* Ta14.3Al9.4Hf8.8O67.5 glass: ML-r2SCAN with HSE06's shift (remark: a learned potential made the glass; this method failed a lab check) predicted E_g (Tauc) 4.90 eV
* sodium beryllium uranium oxide (Na3Be2UO6) [C2/m, #12]: ML-r2SCAN meta-GGA electron effective mass 5.2 m_0
* Ni2As5O15 [P6322, #182]: ML-r2SCAN+U (remark: without LO-TO splitting) highest Γ-point phonon frequency 841 cm⁻¹
* NaYSi2O [R-3m]: ML-r2SCAN meta-GGA low-frequency dielectric constant 15.2
* Yb-Mg compound YbMg2 [Imma, #74], (011) slab: ML-r2SCAN meta-GGA work function φ 3.19 eV
* C18H14N2O [C2/c], at 300 K: ML-r2SCAN meta-GGA isotopically pure κ_ph 1.58 W m⁻¹ K⁻¹
* AuSbSe2 [R-3m, #166], V(Se)^× center, Se-rich conditions: ML-HSE06+D3 energy of formation 1.41 eV
* Mg5Te4S [Imm2, #44], Te(Mg) center: ML-HSE06 hybrid DFT (remark: further charges may be stable) (+/0) defect level above the top of the valence band 0.79 eV